Properties predicted by machine learning for real and hypothetical materials

monoclinic SrNiF$_{4}$ (C2/m, No. 12); ML-r2SCAN+U; modulus of rigidity 26.5 GPa